Approximate values from a learned model (not first-principles results).

crystal; symmetry; method; remark; result
Hf2CuMgAl2; C2/m; ML-r²SCAN, from the Fermi surface; -; mean intraband plasma frequency 3.54 eV
TiCu–GaP(001) interface; -; ML-r²SCAN with HSE06 band edges; this method failed a lab check; electron barrier height 1.06 eV
La2AgSn6; #164; ML-r²SCAN; -; shear modulus of elasticity 20.8 GPa
La2Te2P2Se3S3; #11; ML-r²SCAN+rVV10; -; valence-band hole effective mass 0.79 m₀